ML estimates for possibly hypothetical materials

Calculations on Cu(111) bonded to baddeleyite-type ZrO2(−111) with ML-r2SCAN+rVV10 with HSE06 band edges yield an n-type Schottky barrier height of 1.55 eV.
With ML-r2SCAN+rVV10 with HSE06 band edges, we obtain for Sr(111) on ZrSiO4(101) (zircon structure) an n-type Schottky barrier height of 1.52 eV.
With ML-r2SCAN+rVV10 with HSE06 band edges, we obtain for Os(0001) on SrO(001) (rock salt structure) an n-type Schottky barrier height of 2.77 eV.
With ML-r2SCAN+rVV10 with HSE06 band edges, we obtain for Pd(111) bonded to Ca-terminated CaTiO3(010) an n-type Schottky barrier height of 1.73 eV.
With ML-r2SCAN+rVV10 with HSE06 band edges, we obtain for Nb(110) bonded to Ca-terminated CaZrO3(010) an n-type Schottky barrier height of 1.01 eV.
Calculations on CoAl(110) bonded to Sn-terminated CaSnO3(010) with ML-r2SCAN+rVV10 with HSE06 band edges yield an n-type Schottky barrier height of 1.04 eV.
With ML-r2SCAN+rVV10 with HSE06 band edges, we obtain for Rh(111) bonded to CaMoO4(112) an n-type Schottky barrier height of 1.03 eV.
Calculations on Pb(001) on SiO2(001) (α-cristobalite structure) with ML-r2SCAN+rVV10 with HSE06 band edges yield an n-type Schottky barrier height of 3.25 eV.
Calculations on Rh(001) on BaWO4(001) (scheelite structure) with ML-r2SCAN+rVV10 with HSE06 band edges yield an n-type Schottky barrier height of 2.35 eV.
With ML-r2SCAN+rVV10 with HSE06 band edges, we obtain for Ag(001) bonded to MgCO3(10−14) an n-type Schottky barrier height of 2.45 eV.
With ML-r2SCAN+rVV10 with HSE06 band edges, we obtain for Ni(111) on B2O3(01−11) (trigonal boria structure) an n-type Schottky barrier height of 3.37 eV.
With ML-r2SCAN+rVV10 with HSE06 band edges, we obtain for Na(110) bonded to MoO3(100) an n-type Schottky barrier height of 0.29 eV.